# Learned estimates of DFT results (not calculations)

When Nd3Sc9Ti10Sn5O48 (P2/c) is calculated with ML-r2SCAN meta-GGA, the ε_elec from r2SCAN is 4.94.